Estimates, from a fitted model

# ML-estimated band gap [eV]; ML-estimated melting temperature T_m [K]
BaSnTl<sub>2</sub>Se<sub>4</sub> 1.51 1065
Y<sub>0.1</sub>Al<sub>0.9</sub>N 5.06 2292
Na<sub>2</sub>Si<sub>2</sub>Mg<sub>0.15</sub>Hg<sub>2.85</sub>S<sub>8</sub> 2.88 920
BaAg<sub>2</sub>Sn<sub>0.8</sub>Ge<sub>0.2</sub>Se<sub>4</sub> 1.41 1125
H<sub>6</sub>PtC<sub>4</sub>O<sub>4</sub> 3.39 439
Ga1.5Al1.5SiAg3Se8 2.39 1103
SiBr<sub>0.2</sub>Cl<sub>3.8</sub> (P2/c, no. 13) 6.67 258
NaZn<sub>0.2</sub>Ni<sub>0.8</sub>F<sub>3</sub> 5.35 1185
Mg<sub>0.1</sub>Sc<sub>2</sub>Cd<sub>0.9</sub>Te<sub>4</sub> 0.94 1407
La<sub>3</sub>Tl<sub>4</sub>PbBr<sub>15</sub> 3.56 782
Nb<sub>4</sub>Sb<sub>5</sub>Te<sub>4</sub>IO<sub>25</sub> 2.87 1153
K<sub>3</sub>WClO<sub>4</sub> 5.14 1115
K<sub>3</sub>Ce<sub>0.9</sub>Bi<sub>0.1</sub>P<sub>2</sub>S<sub>8</sub> 2.43 1081
Hf<sub>2</sub>Yb<sub>2</sub>O<sub>7</sub> 3.91 2603
Ba<sub>0.08</sub>Eu<sub>1.92</sub>SiO<sub>4</sub> (P2<sub>1</sub>/c, no. 14) 2.56 1900
CaGd<sub>2</sub>CoO<sub>5</sub> 2.69 2127
Cu0.96Li0.04N3 3.73 438
S<sub>3</sub>P<sub>2</sub> 3.11 576
RbNa2Al6ClO10 6.08 1782
K3FeC6N5.98O0.02 (P21/c) 4.22 639
Bi<sub>2</sub>TiCaO<sub>6</sub> 3.06 1431
Re<sub>0.98</sub>Mo<sub>0.02</sub>Cl<sub>5</sub> 1.32 459
Ca<sub>1.92</sub>Sr<sub>0.08</sub>Mg<sub>5</sub>Si<sub>8</sub>O<sub>22</sub>F<sub>2</sub> 8.07 1644
MoSbTe<sub>3</sub> 0.32 1085